Throughout this document, values are a machine-learned model's estimates of what the named functional would produce, not calculations or measurements. Some random noise has been added.

Method: surrogate r2SCAN; property: solute segregation energy (energy with the dopant at its preferred interface site less that with it in the semiconductor); structure: P at a site normally held by Ge at the interface of Ge(110) with an overlayer of Hf5Si3 (remark: an idealized interface); value: -2.2 eV.
For the Ta interstitial held at a single BV defect in Ge, the interstitial trapping energy (energy before capture minus energy after, neutral charge states throughout) at the surrogate HSE06 level of theory is about 4.4 eV.
For the nearest-neighbour configuration of an extra Au atom between lattice sites and one Hf atom in an interstitial position in tetragonal SrTiO3 (remark: all defects neutral), we find the surrogate HSE06 pairwise binding energy to be 1.2 eV.
Evaluating the total binding energy (fully separated minus clustered, neutral charge states throughout) for the vacancy-dopant cluster Sn3CV in germanium with surrogate HSE06 gives 1.6 eV.
The surrogate r2SCAN value of the best-site segregation energy for the NbGe2/Si(001) heterointerface hosting the Ru interstitial (remark: an idealized interface) is -2.2 eV.
The surrogate HSE06 functional places the pairwise binding energy for a pair of adjacent defects in silicon comprising Ti on the Si sublattice and the Sc-on-Si substitution (remark: all defects neutral) at 2.4 eV.
Modelling the vacancy-dopant cluster CS3V in Ge with surrogate HSE06, one finds that the total neutral-cluster binding energy is 6.65 eV.
The surrogate r2SCAN+rVV10 relaxed work of separation (cost per unit area of detaching the film, with the impurity on the more favourable face) for Rh(001) on spinel-type ZnGa2O4(001) with H at 2.9 atoms per nm² where the two meet (remark: this method failed a lab check: a work of adhesion's change between two substrates) is about 1.5 J/m².
For the interfacial dopant segregation energy for one Ru atom in an interstitial position placed at the Sn-on-Ge(111) interface (remark: an idealized interface), the surrogate r2SCAN value is about -1.8 eV.
For reference, the surrogate r2SCAN film-substrate work of separation (including relaxation, with the impurity remaining on the surface where it is more stable) for a film of In(101) on FeB-type TiSi(210) with an amount of S equivalent to 3/4 ML at the interface (remark: not checked against measurements) is 0.30 J/m².
When a single Se2As2V defect in germanium is treated with surrogate HSE06, the total neutral-cluster binding energy is 7.50 eV.
This section concerns Ni(001) bonded to N-ended ε-TaN-type TaN(11-21) with 3.8 O atoms per square nanometre in between (remark: this method has passed no lab check, and failed one on pairs that react), whose relaxed separation energy per unit area in surrogate r2SCAN+rVV10 is 2.0 J/m².
Question: For a defect pair in InGaAs2 with Cu at an interstitial site next to Al at a site normally held by Ga (remark: all defects neutral), what is the pair binding energy in surrogate HSE06? Answer: 0.3 eV.
If you need the separation energy per unit area (after relaxation, impurity kept on the side that minimizes the energy) for Al(001) bonded to C49-type TiSi2(001) with 3.2e14 C atoms per square centimetre in between (remark: this method has passed no lab check, and failed one on pairs that react), surrogate r2SCAN+rVV10 gives 2.0 J/m².
With surrogate r2SCAN, the interface segregation energy (lowest-energy interface site minus semiconductor bulk site) for the TiAl2/Si(001) interface with Mg substituting for Si (remark: an idealized interface) is about -2.0 eV.
Result for the HfIr3/SiGe(110) interface with a single Te atom replacing Si (remark: an idealized interface), surrogate r2SCAN level, segregation energy (dopant energy at the best interface site minus that inside the semiconductor): -2.0 eV.
We consider the vacancy-centred Sn3ZnV cluster in germanium, for which the surrogate HSE06 total binding energy (energy released on assembling the neutral cluster from isolated neutral defects) is 2.79 eV.
This section concerns Ni substituting for Al immediately neighbouring the Mn interstitial in zinc-blende AlAs, whose defect binding energy (pair and separate parts all uncharged, positive means bound) in surrogate HSE06 is 1.5 eV.
